# Estimates from a network trained on simulations for real and hypothetical materials

ML-r²SCAN run on Hf5AgHg2(101) surface in P42/mcm finished: adsorption energy of CO by r2SCAN = -3.36 eV
ML-RPBE run on SiCr2(110) surface in Fd-3m finished: adsorption energy of O by RPBE = -1.29 eV